Crystal  Symmetry  Theory  Remark  top zone-centre optical mode [cm^-1]
manganese tantalate  C2/c, #15  ML-r2SCAN+U  without LO-TO splitting  889